Output of a DFT surrogate for materials that may not exist (not calculations)

Compound; Theory; Remark; Schottky barrier height for electrons [eV]
Y3Ge5 on top of diamond(100); ML-r2SCAN with HSE06 band edges; this method failed a lab check; 4.40
LaZn on SiGe(001); ML-r2SCAN with HSE06 band edges; this method failed a lab check; 0.33
Sc3CoC4 on top of aluminum antimonide (110); ML-r2SCAN with HSE06 band edges; this method failed a lab check; 0.80
SrSi on β-Ga2O3(-201); ML-r2SCAN with HSE06 band edges; this method failed a lab check; -0.33
trinickel boride on top of gallium nitride (0001); ML-r2SCAN with HSE06 band edges; this method failed a lab check; 1.27
HfSn on Si(001); ML-r2SCAN with HSE06 band edges; this method failed a lab check; 0.29
ScRh on top of gallium arsenide (100); ML-r2SCAN with HSE06 band edges; this method failed a lab check; 0.41
TaCr2 on top of aluminum nitride (0001); ML-r2SCAN with HSE06 band edges; this method failed a lab check; 2.94
samarium on top of SiGe(110); ML-r2SCAN with HSE06 band edges; "this method failed a lab check; 4f levels left out"; 0.63
PtCoO2 on top of zinc oxide (10-10); ML-r2SCAN with HSE06 band edges; this method failed a lab check; 1.25
Nb3Te on top of cadmium selenide (0001); ML-r2SCAN with HSE06 band edges; this method failed a lab check; -0.32
ScNi2Ga on Ge(110); ML-r2SCAN with HSE06 band edges; this method failed a lab check; 0.38
rhodium silicide on top of α-Ga2O3(0001); ML-r2SCAN with HSE06 band edges; this method failed a lab check; 0.80
lutetium monosilicide on top of diamond(110); ML-r2SCAN with HSE06 band edges; this method failed a lab check; 4.29
Nb3Au2 on AlN(000-1); ML-r2SCAN with HSE06 band edges; this method failed a lab check; 2.29
CaAg on top of silicon(100); ML-r2SCAN with HSE06 band edges; this method failed a lab check; 0.17
YNi on top of cadmium telluride (110); ML-r2SCAN with HSE06 band edges; this method failed a lab check; -0.12
ZrCr2 on top of SiGe(100); ML-r2SCAN with HSE06 band edges; this method failed a lab check; 0.52
ZrAs on InP(001); ML-r2SCAN with HSE06 band edges; this method failed a lab check; 0.34
HfNi2Ga on top of diamond(111); ML-r2SCAN with HSE06 band edges; this method failed a lab check; 4.19
YPt2 on top of gallium phosphide (100); ML-r2SCAN with HSE06 band edges; this method failed a lab check; 0.96
Zr2Ag on top of c-BN(110); ML-r2SCAN with HSE06 band edges; this method failed a lab check; 3.16
rhodium silicide on top of diamond(111); ML-r2SCAN with HSE06 band edges; this method failed a lab check; 4.45
titanium monoboride on top of In2AsP(110); ML-r2SCAN with HSE06 band edges; this method failed a lab check; -0.11
NiBi2 on top of zinc oxide (0001); ML-r2SCAN with HSE06 band edges; this method failed a lab check; -0.48
Au3Cu on top of germanium(111); ML-r2SCAN with HSE06 band edges; this method failed a lab check; 0.69
Pd2Ga on top of H-terminated diamond(100); ML-r2SCAN with HSE06 band edges; this method failed a lab check; 4.91
tungsten diboride on top of germanium(110); ML-r2SCAN with HSE06 band edges; this method failed a lab check; 0.48
PtSn on InGaAs2(001); ML-r2SCAN with HSE06 band edges; this method failed a lab check; 0.03
HfGa2 on top of diamond(100); ML-r2SCAN with HSE06 band edges; this method failed a lab check; 3.91
Pt2Ga3 on Si(111), with segregated Ga; ML-r2SCAN with HSE06 band edges; this method failed a lab check; 0.72
Tm on AlN(10-10); ML-r2SCAN with HSE06 band edges; "this method failed a lab check; 4f levels left out"; 2.28